Learned estimates of DFT results for real and hypothetical materials (not simulated directly).

With ML-r²SCAN+U+rVV10, we obtain for NaMn$_2$VF$_8$ [Cmmm] a formation energy of -3.03 eV/atom.

With ML-r2SCAN, we obtain for Sc4ZrSb5 [P4/mmm] a formation energy of -0.99 eV/atom.